Estimates, from a fitted model

For each compound: ML-estimated bandgap [electron volts]; ML-estimated Debye temperature Θ_D [kelvins]
CsCe0.92La0.08P2S6 [P21/c]: 2.60, 200
Ga0.03Al0.97Sb: 1.62, 290
CuHo3GeS7: 2.45, 300
monoclinic Nb0.98Ta0.02S2Cl2 [C2/m]: 1.71, 240
K0.5Na0.5I: 5.60, 140
monoclinic Cd4GeS6Co0.0049Ni0.0001 [Cc]: 2.49, 230
PbAg2SrSe4: 0.87, 160
CdIn2S3.95Se0.05: 2.30, 240
AlFe2P3O12: 3.07, 560
GaNaS2: 3.55, 270
TiP1.25As0.75S6: 1.66, 210
MoHf2Ba3O9: 1.61, 460
orthorhombic Ta3O7H [Cmmm]: 2.87, 400
CdAg2GeTe4: 0.73, 160
Sb8Se9S3: 1.24, 180
Co0.08MgMo3Ni0.92O8: 1.33, 490
NiAl2Se4: 1.32, 230
Ca0.18La0.82CoO3: 0.76, 470
Dy2BaS4: 2.81, 270
VS1.9Se0.1: 0.52, 320
TaRbCs2Se4: 2.73, 110
Ti3Ho2K2O10: 3.37, 500
Cd0.84Hg0.16Se: 1.09, 170
PtTe4I6: 0.86, 130
Ga0.53As1.47Te0.3: 1.05, 270
Mg2Ge0.08Si0.92: 0.81, 570
rubidium orthosilicate: 4.52, 230
Cs4Cd3Br10: 4.03, 140
NaSi2BH2O6.58Se0.42: 5.69, 480
Zr4Ce9Te3O32: 2.84, 420
trigonal InLiAs2Se6 [P-31c]: 1.65, 190
Ba0.75Sr1.25Sb2Se3O2: 1.69, 200